Approximate values from a learned model for possibly hypothetical materials (not simulated directly):

Crystal & Symmetry & Functional & Remark & Result \\
\hline
TiO(NO3)2 & C2/c & ML-HSE & - & predicted band gap 4.20 eV \\
BaSrAgIn & Amm2 & ML-r²SCAN & - & shear modulus 9.3 GPa \\
PdBi$_2$–Si(001) interface, with S segregated at the interface & - & ML-r²SCAN & - & interface energy 0.45 J/m² \\
Al$_{0.14}$Sr$_{0.08}$Te$_{0.56}$Se$_{0.22}$ glass & - & ML-r²SCAN & a learned potential made the glass & static dielectric constant 21.7 \\
Nd3BO6 & Cmc21 & ML-r²SCAN & - & static permittivity 14.3 \\
Y$_2$PtZrO$_6$ & Cm & ML-r²SCAN & - & predicted band gap 2.05 eV \\
Sn$_{0.5}$Si$_{0.4}$In$_{0.1}$O$_{1.95}$ glass & - & ML-r2SCAN+rVV10 & a learned potential made the glass & formation energy -2.18 eV/atom \\
HfZr$_3$Zn$_{16}$Pt$_8$ & I4/mmm & ML-GGA-PBEsol & - & shear modulus 59 GPa \\